Surrogate-model predictions

crystal & case & method & migration barrier [eV] \\
\hline
4H-SiC & I_Si bound to a nearest-neighbour Si vacancy, q = +1 & surrogate r2SCAN & 5.67 \\